These calculated values have been blurred a little, so none is exact

* monoclinic HfO2, Lu on Hf's site next to interstitial F: approximate HSE06 (remark: Lu_Hf–F_i(0) can rearrange into a lower defect; the host may rearrange around Lu_Hf–F_i(0); the host may rearrange around Lu_Hf–F_i(-1); Lu_Hf–F_i can rearrange into a lower defect) transition level above valence band (0/-1) 0.7 eV